Surrogate-model predictions

ML-estimated r2SCAN+rVV10 predicts that HfW₂(110) covered by HoS(100) has an ideal work of separation of 2.55 J/m².

ML-estimated r2SCAN+rVV10 gives As(0001) covered by YB₂(10-11) an ideal work of separation of 1.41 J/m².